Surrogate-model predictions

tetragonal NbTe4(100)/cubic MgTe2(110) / surrogate r²SCAN+rVV10 (remark: this method failed a lab check: work of separation) / work of separation: 0.4 J m⁻²
orthorhombic ScGe2(021)/delafossite PtCoO2(0001) / surrogate r²SCAN+rVV10 / work of separation: 5 J m⁻²
Cu(111)/SiC(10−10) (4H type) interface / surrogate r²SCAN+rVV10 (remark: this method failed its lab check) / work of separation: 2.9 J m⁻²
R-3m Y2C(0001) on P213 CoSi(100) / surrogate r²SCAN+rVV10 / work of separation: 3.3 J m⁻²
hexagonal LaBr3(11-20)/orthorhombic PtF4(010) / surrogate r²SCAN+rVV10 / work of separation: 0.7 J m⁻²
trigonal Mg4Ta2O9(0001)/β-TeO3(10-11) / surrogate r²SCAN+rVV10 / work of separation: 1.5 J m⁻²
tetragonal Nb3B2(111)/tetragonal KN3(112) / surrogate r²SCAN+rVV10 (remark: this method failed a lab check: work of separation) / work of separation: 1.1 J m⁻²
rhombohedral PdCoO2(0001)/tetragonal AgYTe2(001) / surrogate r²SCAN+rVV10 (remark: this method failed a lab check: work of separation) / work of separation: 2.3 J m⁻²
orthorhombic CaAg(111)/tetragonal AlInAs2(100) [zincblende (110)] / surrogate r²SCAN+rVV10 (remark: this method failed a lab check: work of separation) / work of separation: 1.3 J m⁻²
AgMg(110) on OsO2(110) (rutile structure) / surrogate r²SCAN+rVV10 (remark: this method has passed no lab check, and failed one on pairs that react) / work of separation: 2.4 J m⁻²
orthorhombic NiGe(001)/TiSi2(001) (Cmcm) / surrogate r²SCAN+rVV10 / work of separation: 2.2 J m⁻²
Ir(111)/TiO2-terminated cubic perovskite-structured BaTiO3(001) interface / surrogate r²SCAN+rVV10 (remark: this method failed a lab check: a work of adhesion's change between two substrates) / work of separation: 1.7 J m⁻²